Estimated by a model fitted to DFT

V<sub>3</sub>S (110) covered by InBi (001)
functional: ML-estimated r2SCAN+rVV10
work of separation: 1.06 J/m²

CaF<sub>2</sub> (110) covered by NbIr<sub>3</sub> (100)
functional: ML-estimated r2SCAN+rVV10
remark: this method failed a lab check: work of separation
work of separation: 1.08 J/m²

MgI<sub>2</sub> (0001) covered by Bi<sub>2</sub>Ir<sub>2</sub>O<sub>7</sub> (110)
functional: ML-estimated r2SCAN+rVV10
remark: this method failed a lab check: work of separation
work of separation: 0.4 J/m²

NiSb (10-11) covered by BaNbO<sub>3</sub> (110)
functional: ML-estimated r2SCAN+rVV10
work of separation: 1.22 J/m²

KHoS<sub>2</sub> (0001) covered by Ge (111)
functional: ML-estimated r2SCAN+rVV10
work of separation: 0.33 J/m²

ScPt (111) covered by MgB<sub>2</sub> (0001)
functional: ML-estimated r2SCAN+rVV10
work of separation: 4.08 J/m²

ScAuSn (110) covered by Pt<sub>3</sub>Si (10-1)
functional: ML-estimated r2SCAN+rVV10
remark: this method failed a lab check: work of separation
work of separation: 2.97 J/m²

Co<sub>2</sub>MnGa (110) covered by β-W (110)
functional: ML-estimated r2SCAN+rVV10
work of separation: 4.87 J/m²